Within ML-r2SCAN, dinickel phosphide in contact with O-terminated diamond (100) is found to have an energy per unit interface area of -1.06 J/m2.
Within ML-r2SCAN, Zr₃Au in contact with β-Ga₂O₃ (-201) is found to have an energy per unit interface area of -4.33 J/m2.